# Predictions of a model fitted to DFT for known or invented materials (not first-principles results)

[ML-DFT-r2SCAN] Ba3ScRhO6 (R-3c), Rh_Sc + Sc_Rh antisite pair, charge: 0: total energy change on exchanging the positions of two nearby atoms = 1.93 eV
[ML-DFT-r2SCAN] Y6PuO12 (R-3), Pu and Y on each other's sites, charge: 0: total energy change on exchanging the positions of two nearby atoms = 0.77 eV
[ML-DFT-r2SCAN] Mg8Tl3Co4Te (Fm-3m), Co_Mg + Mg_Co antisite pair, charge: 0: total energy change on exchanging the positions of two nearby atoms = 0.99 eV
[ML-r²SCAN+rVV10] Li2CdSiTe4 (I-42m), Cd_Li + Li_Cd antisite pair, charge: 0: total energy change on exchanging the positions of two nearby atoms = 0.17 eV
[ML-DFT-r2SCAN] Ta5Ge3 (I4/mcm), Ge_Ta + Ta_Ge antisite pair, charge: 0: total energy change on exchanging the positions of two nearby atoms = 3.41 eV
[ML-DFT-r2SCAN] PdBi (P2_13), Bi_Pd + Pd_Bi antisite pair, charge: 0: total energy change on exchanging the positions of two nearby atoms = 2.19 eV
[ML-DFT-r2SCAN] RhAl2 (Cmcm), Al and Rh on each other's sites, charge: 0: total energy change on exchanging the positions of two nearby atoms = 2.20 eV
[ML-DFT-r2SCAN] CaPd2Si2 (I4/mmm), Pd_Si + Si_Pd antisite pair, charge: 0: total energy change on exchanging the positions of two nearby atoms = 1.20 eV
[ML-DFT-r2SCAN] HfAg2P2 (P-3m1), Ag and Hf on each other's sites, charge: 0: total energy change on exchanging the positions of two nearby atoms = 2.39 eV
[ML-DFT-r2SCAN] Sc2Pt3Cu2 (C2/m), Sc_Pt + Pt_Sc antisite pair, charge: 0: total energy change on exchanging the positions of two nearby atoms = 2.02 eV
[ML-DFT-r2SCAN] Ni3GaP4 (P2_1/m), Ni_Ga + Ga_Ni antisite pair, charge: 0: total energy change on exchanging the positions of two nearby atoms = 1.51 eV
[ML-DFT-r2SCAN] RhPdPb4 (I422), Pb and Pd on each other's sites, charge: 0: total energy change on exchanging the positions of two nearby atoms = 1.42 eV
[ML-DFT-r2SCAN] ScAg2 (I4/mmm), Ag_Sc + Sc_Ag antisite pair, charge: 0: total energy change on exchanging the positions of two nearby atoms = 2.06 eV
[ML-DFT-r2SCAN] CaMgIn2O5 (R-3), In_Mg + Mg_In antisite pair, charge: 0: total energy change on exchanging the positions of two nearby atoms = 0.27 eV
[ML-DFT-r2SCAN] LaPd3Zn9 (C2/m), La_Zn + Zn_La antisite pair, charge: 0: total energy change on exchanging the positions of two nearby atoms = 2.22 eV
[ML-DFT-r2SCAN] FeNiAl2 (R-3m), Ni_Al + Al_Ni antisite pair, charge: 0: total energy change on exchanging the positions of two nearby atoms = 1.62 eV
[ML-r²SCAN+rVV10] Ni8Al2As (Immm), As and Al on each other's sites, charge: 0: total energy change on exchanging the positions of two nearby atoms = 0.85 eV
[ML-r²SCAN+rVV10] LiP10 (P-1), Li_P + P_Li antisite pair, charge: 0: total energy change on exchanging the positions of two nearby atoms = 1.77 eV
[ML-DFT-r2SCAN] Pd2Al3 (P-3m1), Al and Pd on each other's sites, charge: 0: total energy change on exchanging the positions of two nearby atoms = 2.14 eV
[ML-DFT-r2SCAN] CaOsO3 (Cmcm), Ca_Os + Os_Ca antisite pair, charge: 0: total energy change on exchanging the positions of two nearby atoms = 4.25 eV
[ML-DFT-r2SCAN] Co2In2Ge (P-3m1), In_Ge + Ge_In antisite pair, charge: 0: total energy change on exchanging the positions of two nearby atoms = 0.36 eV
[ML-DFT-r2SCAN] Y7CdGa16 (Amm2), Cd_Y + Y_Cd antisite pair, charge: 0: total energy change on exchanging the positions of two nearby atoms = 1.23 eV
[ML-DFT-r2SCAN] FeSi2 (P4/mmm), Fe_Si + Si_Fe antisite pair, charge: 0: total energy change on exchanging the positions of two nearby atoms = 3.83 eV
[ML-DFT-r2SCAN] CsRh4Ge3 (P4/nmm), Cs_Rh + Rh_Cs antisite pair, charge: 0: total energy change on exchanging the positions of two nearby atoms = 4.97 eV
[ML-r²SCAN+rVV10] MgHgSe2 (R3m), Hg_Mg + Mg_Hg antisite pair, charge: 0: total energy change on exchanging the positions of two nearby atoms = -0.05 eV
[ML-DFT-r2SCAN] VSb2 (Pa-3), V/Sb site exchange, charge: 0: total energy change on exchanging the positions of two nearby atoms = 3.50 eV
[ML-DFT-r2SCAN] Nb14RhPt (Cmmm), Rh_Nb + Nb_Rh antisite pair, charge: 0: total energy change on exchanging the positions of two nearby atoms = 0.18 eV
[ML-DFT-r2SCAN] Cr3Si-type Ti3Pt, Pt_Ti + Ti_Pt antisite pair, charge: 0: total energy change on exchanging the positions of two nearby atoms = 1.42 eV
[ML-r²SCAN+rVV10] Bi2In4O9 (P2_1/m), Bi_In + In_Bi antisite pair, charge: 0: total energy change on exchanging the positions of two nearby atoms = 1.31 eV
[ML-r²SCAN+rVV10] TlGeSe3 (P-1), Ge_Tl + Tl_Ge antisite pair, charge: 0: total energy change on exchanging the positions of two nearby atoms = 1.64 eV
[ML-DFT-r2SCAN] ZnSe (R3m), Se_Zn + Zn_Se antisite pair, charge: 0: total energy change on exchanging the positions of two nearby atoms = 6.06 eV
[ML-DFT-r2SCAN] YTaN2 (Pnma), Ta_Y + Y_Ta antisite pair, charge: 0: total energy change on exchanging the positions of two nearby atoms = 3.08 eV